Estimates for ideal, clean interfaces

CsCl-type PrMg (110)/tetragonal Cr5B3 (101) interface by surrogate r²SCAN+rVV10 => ideal work of separation (W_sep) 3.52 J/m^2
trigonal Ti3O (0001)/CaCu5-type ThIr5 (11-21) interface by surrogate r²SCAN+rVV10 => ideal work of separation (W_sep) 5.75 J/m^2
Cmcm ScGe(001) on Fm-3m KI(100) by surrogate r²SCAN+rVV10 (remark: this method failed a lab check: work of separation) => ideal work of separation (W_sep) 0.49 J/m^2
Fm-3m Ac(110) on P-4m2 AlGaAs2(100) [zincblende (110)] by surrogate r²SCAN+rVV10 (remark: this method failed a lab check: work of separation) => ideal work of separation (W_sep) 1.95 J/m^2
defect chalcopyrite ZnIn2Se4 (100)/tetragonal BaMoO4 (001) interface by surrogate r²SCAN+rVV10 => ideal work of separation (W_sep) 0.22 J/m^2
cubic Laves phase ZrW2 (110)/orthorhombic Ir2Si (001) interface by surrogate r²SCAN+rVV10 => ideal work of separation (W_sep) 5.81 J/m^2
monoclinic TaS3 (10-2)/trigonal Sc2C (0001) interface by surrogate r²SCAN+rVV10 => ideal work of separation (W_sep) 3.06 J/m^2
cubic PbSe (111)/tetragonal Bi2O2Se (103) interface by surrogate r²SCAN+rVV10 => ideal work of separation (W_sep) 0.39 J/m^2